# Estimates from a network trained on simulations for possibly hypothetical materials (not first-principles results)

Task: estimate the ML-r2SCAN result for ZnPdY₆ (I4/mmm).
Answer: largest principal value of ωp 2.54 eV